| formula | symmetry | theory | result |
|---|---|---|---|
| BaYTeMoO6 | #156 | ML-r2SCAN meta-GGA | spontaneous magnetization 0.004 T |
| Fe2Rh5GaSi2 | #127 | ML-r2SCAN meta-GGA | average volume per atom 13.3 A^3/atom |
| SrLiPaMo3PbS8 | #74 | ML-r2SCAN+rVV10 shifted to the HSE06 gap | refractive index for 589 nm light polarised parallel to the c-axis 3.69 |
| Al2SnS | #122 | ML-r2SCAN+rVV10 | phonon free energy at 1000 K -340 meV per atom |